Machine-learning estimates, not calculations

Crystal, Case, Theory, Remark, Result
monoclinic HfO2, Te substituting for O next to Ti occupying one Hf site, estimated HSE06, shallow levels aren't counted, distance of the 0/-1 level below the conduction band 1.8 eV
wurtzite GaN, Cd_Ga-W_Ga pair, ML-predicted HSE06, shallow levels aren't counted, ε(+1/0) measured down from the conduction band edge 0.84 eV